Estimated by a model fitted to DFT

According to ML-estimated HSE06, Ga migration by the vacancy mechanism in AlN [P63mc] (wurtzite, on N's site, paired with a vacancy of N, charge +1) has a migration barrier of 4.11 eV.
According to ML-estimated HSE06, a substitutional C impurity at the Ga site neighboring a substitutional Ge impurity at the Ga site (CGa–GeGa) in β-Ga₂O₃ has an E_b (C_{Ga}²⁺ + Ge_{Ga}⁺ ⇌ (C_{Ga}–Ge_{Ga})³⁺, positive means attraction) of -0.38 eV.
At the surrogate HSE06 level, a substitutional S dopant neighboring a substitutional Zn dopant (SGe–ZnGe) in diamond-cubic Ge shows an E_b (neutral pair from neutral constituents, positive means attraction) of 2.47 eV.
At the ML-predicted HSE06 level, a substitutional F impurity at the As site neighboring a substitutional W impurity at the Ga site (FAs–WGa) in zincblende GaAs [F-43m] shows an E_b (F_{As}⁰ + W_{Ga}⁺ ⇌ (F_{As}–W_{Ga})⁺, positive means attraction) of 1.44 eV.
At the ML-predicted HSE06 level, a substitutional Mg impurity at the Si site neighboring a substitutional P impurity at the O site (MgSi–PO) in alpha-quartz SiO₂ [P3₂21] (remark: shallow levels aren't counted) shows a (0/-) thermodynamic transition level above the valence band edge of 4.3 eV.
According to ML-HSE06, interstitial Bi (Biᵢ) diffusion in anatase TiO₂ [I4₁/amd] (q=+5) has a migration barrier of 2.09 eV.
At the estimated HSE06 level, a substitutional Ca impurity at the Y site neighboring a substitutional Zn impurity at the Y site (CaY–ZnY) in cubic Y₂O₃ [Ia-3] (remark: shallow levels aren't counted) shows a (+/0) thermodynamic transition level above the valence band edge of 0.72 eV.
According to ML-estimated HSE06, a substitutional Lu impurity at the B site neighboring interstitial B (Lu_{B}–Bᵢ) in c-BN has an E_b (Fermi level at the conduction band minimum, positive means attraction) of 1.81 eV.
At the estimated HSE06 level, a substitutional In impurity at the Mo site neighboring a substitutional Nb impurity at the Mo site (InMo–NbMo) in 2H-MoS₂ [P6₃/mmc] shows an E_b (In_{Mo}²⁻ + Nb_{Mo}⁻ ⇌ (In_{Mo}–Nb_{Mo})³⁻, positive means attraction) of -0.89 eV.
According to surrogate HSE06, a substitutional Ca impurity at the Hf site neighboring a substitutional Mo impurity at the Hf site (CaHf–MoHf) in monoclinic HfO₂ [P2₁/c] has an E_b (Ca_{Hf}⁰ + Mo_{Hf}²⁺ ⇌ (Ca_{Hf}–Mo_{Hf})²⁺, positive means attraction) of 0.19 eV.
At the ML-estimated HSE06 level, a substitutional Re impurity at the Si site neighboring a substitutional Y impurity at the Hf site (ReSi–YHf) in hafnon (HfSiO₄) (remark: shallow levels aren't counted) shows a (+/0) thermodynamic transition level above the valence band edge of 3.12 eV.
According to ML-HSE06, a substitutional Cd impurity at the Zn site neighboring an interstitial Cu atom (Cd_{Zn}–Cuᵢ) in ZnTe [F-43m] (remark: shallow levels aren't counted) has a (+/-) thermodynamic transition level below the conduction band edge of 0.29 eV.
According to ML-predicted r2SCAN, Au migration by the interstitial mechanism in Si [Fd-3m] (diamond-cubic, charge -1) has a migration barrier of 0.59 eV.
At the estimated HSE06 level, a substitutional Br impurity at the O site neighboring a substitutional Zr impurity at the In site (BrO–ZrIn) in bixbyite In₂O₃ [Ia-3] shows an E_b (Br_{O}³⁺ + Zr_{In}⁺ ⇌ (Br_{O}–Zr_{In})⁴⁺, positive means attraction) of -1.04 eV.
At the ML-HSE06 level, Si migration by the interstitial mechanism in BAs [F-43m] (zinc-blende, charge 0) shows a migration barrier of 1.3 eV.
According to ML-HSE06, a substitutional S impurity at the O site neighboring a substitutional Si impurity at the O site (SO–SiO) in rutile SnO₂ [P4₂/mnm] (remark: shallow levels aren't counted) has a (6+/4+) thermodynamic transition level above the valence band edge of 0.93 eV.
According to surrogate HSE06, P on Sr's site next to a vacancy of Sr in tetragonal SrTiO3 [I4/mcm] has an E_b (Fermi level at the host's own trapped hole's level, positive means attraction) of 0.38 eV.
At the ML-predicted r2SCAN level, interstitial W (Wᵢ) diffusion in wurtzite GaN [P6₃mc] (q=+6) shows a migration barrier of 2.19 eV.
At the surrogate HSE06 level, a substitutional Al impurity at the Zr site neighboring interstitial O (Al_{Zr}–Oᵢ) in monoclinic ZrO₂ shows an E_b (Fermi level at the host's own trapped hole's level, positive means attraction) of 0.88 eV.
At the ML-predicted HSE06 level, interstitial Al (Alᵢ) diffusion in ordered crystalline InGaZnO₄ [P2/m] (q=+1) shows a migration barrier of 1.16 eV.
At the surrogate r2SCAN level, In migration by the interstitial mechanism in Cu2O [Pn-3m] (cuprite, charge +1) shows a migration barrier of 0.42 eV.
At the surrogate r2SCAN level, diffusion of Ti-site Be via Ti vacancies in rocksalt TiC [Fm-3m] shows a migration barrier of 4.87 eV.
At the surrogate HSE06 level, a substitutional As impurity at the Sc site neighboring a substitutional Ti impurity at the Sc site (AsSc–TiSc) in cubic Sc₂O₃ (remark: shallow levels aren't counted) shows a (3+/+) thermodynamic transition level above the valence band edge of 2.69 eV.
At the ML-predicted r2SCAN level, diffusion of N-site Ge via N vacancies in WC-type TaN [P-6m2] shows a migration barrier of 5.21 eV.
At the surrogate HSE06 level, a vacancy of Ga next to a vacancy of In in CuAu-I ordered InGaAs2 [P-4m2] (an ordered alloy) (remark: shallow levels aren't counted) shows a (0/-) thermodynamic transition level below the conduction band edge of 0.46 eV.
At the surrogate r2SCAN level, interstitial Pt (Ptᵢ) diffusion in zircon-type ZrSiO₄ [I4₁/amd] (q=0) shows a migration barrier of 0.58 eV.
According to estimated HSE06, a substitutional Hf impurity at the Al site neighboring an interstitial Cl atom (Hf_{Al}–Clᵢ) in alpha-Al₂O₃ [R-3c] has an E_b (Fermi level at the conduction band minimum, positive means attraction) of 0.89 eV.
According to ML-predicted r2SCAN, interstitial Cu (Cuᵢ) diffusion in orthorhombic Si₂N₂O [Cmc2₁] (q=+2) has a migration barrier of 0.51 eV.
At the ML-estimated HSE06 level, I on O's site next to N on O's site in MgO [Fm-3m] shows an E_b (I_{O}⁻ + N_{O}⁻ ⇌ (I_{O}–N_{O})²⁻, positive means attraction) of 0.12 eV.
At the ML-estimated HSE06 level, Ag on Si's site next to P on C's site in 3C-SiC [F-43m] shows an E_b (Ag_{Si}³⁻ + P_{C}⁺ ⇌ (Ag_{Si}–P_{C})²⁻, positive means attraction) of 1.72 eV.
According to ML-estimated HSE06, Li on Be's site next to P on O's site in wurtzite BeO [P63mc] (remark: shallow levels aren't counted) has a (3+/2+) thermodynamic transition level above the valence band edge of 1.07 eV.
According to ML-HSE06, a substitutional Be dopant neighboring an interstitial Fe atom (Be_{C}–Feᵢ) in C [Fd-3m] (remark: shallow levels aren't counted) has a (+/0) thermodynamic transition level below the conduction band edge of 3.91 eV.